Estimated by a model fitted to DFT

ML-estimated r2SCAN predicts that interstitial Ge [0] in tetragonal ZrO2 has a rate-limiting migration barrier of 1.51 eV.
ML-estimated r2SCAN predicts that Ru migration by the interstitial mechanism in LiTaO3 in R3c (rhombohedral, charge +3) has a migration barrier of 2.48 eV.
surrogate HSE06 gives interstitial molybdenum diffusion in GaSb in F-43m (zinc-blende, charge +2) a hopping barrier for long-range diffusion of 1.16 eV.
ML-predicted r2SCAN predicts that migration of interstitial Br in CdTe in F-43m (zinc-blende, charge -1) has a hopping barrier for long-range diffusion of 0.81 eV.
ML-estimated r2SCAN gives Co_int in charge state 0 in zinc-blende AlAs a diffusion barrier of 0.42 eV.
surrogate HSE06 predicts that substitutional Zr on the Ca sublattice diffusing with a Ca vacancy with charge 0 in fluorite CaF2 has a migration barrier of 2.87 eV.
ML-r2SCAN gives interstitially diffusing Fe carrying total charge +2 in rhombohedral LaAlO3 a migration enthalpy of 2.02 eV.
ML-predicted HSE06 predicts that diffusing Co interstitials, q = 0 in BN (hexagonal) has an energy barrier for diffusion (excluding formation) of 0.15 eV.
ML-predicted HSE06 gives the Mo interstitial carrying total charge +2 in rutile GeO2 a long-range migration barrier of 1.83 eV.
estimated r2SCAN predicts that migration of interstitial germanium in In2O3 in Ia-3 (bixbyite, charge 0) has a migration barrier of 1.08 eV.
surrogate r2SCAN predicts that vacancy-assisted Nb on Zn sites (with V_Zn) [-2] in ZnTe in F-43m (zinc-blende) has a migration barrier of 1.61 eV.
ML-predicted r2SCAN predicts that Fe_i [+2] in Sc2O3 in Ia-3 (bixbyite) has a rate-limiting migration barrier of 1.25 eV.
ML-predicted DFT (r2SCAN) predicts that diffusion of interstitial vanadium in 4H-carborundum in P63mc (singly positive) has a migration barrier of 3.11 eV.
surrogate r2SCAN gives I_Ta bound to a nearest-neighbour Ta vacancy in Ta (bcc) a migration barrier of 1.19 eV.
ML-estimated HSE06 predicts that Ru_int [+4] in GaN in P63mc (wurtzite) has a kinetic barrier to long-range diffusion of 2.28 eV.
ML-predicted HSE06 gives As migration by the interstitial mechanism in AlN in P63mc (wurtzite, charge 0) a migration enthalpy of 1.13 eV.
ML-predicted HSE06 predicts that Mn migration by the vacancy mechanism in Al2O3 in R-3c (corundum, on Al's site, paired with a vacancy of Al, charge -3) has a kinetic barrier to long-range diffusion of 2.42 eV.
estimated r2SCAN predicts that Pt interstitial, q = +1 in hexagonal La2O3 has a migration barrier of 0.84 eV.
surrogate HSE06 predicts that He interstitial in charge state +2 in InGaAs2 in P-4m2 (ordered zinc-blende) has a migration barrier of 0.8 eV.
estimated HSE06 predicts that Ta_Zn–V_Zn pair with charge -2 in ZnSe (zinc-blende) has an activation energy for migration of 1.66 eV.
ML-r2SCAN predicts that Cr atom at an interstitial site in the +6 charge state in anatase TiO2 has a migration enthalpy of 1.92 eV.
ML-r2SCAN gives interstitial Cu atoms, q = 0 in GaAs in F-43m (zinc-blende) a long-range migration barrier of 0.29 eV.
estimated r2SCAN predicts that the -3 state of N interstitial in wurtzite ZnO has a migration barrier of 1.69 eV.
ML-estimated HSE06 predicts that the +1 state of Mn_Y + V_Y complex in Y2O3 in Ia-3 (bixbyite) has an activation energy for migration of 3.03 eV.